Estimates, from a fitted model

Hint: Ag13AlAs6S23 has an ML-estimated room-temperature thermal conductivity of 0.253 W/(m K). Hint: Tl3CuBiMoO7 has an ML-estimated room-temperature thermal conductivity of 0.95 W/(m K). Hint: Ca0.2Ag0.8O has an ML-estimated room-temperature thermal conductivity of 0.68 W/(m K). Hint: Fe4YbRbAs4 has an ML-estimated room-temperature thermal conductivity of 4.14 W/(m K).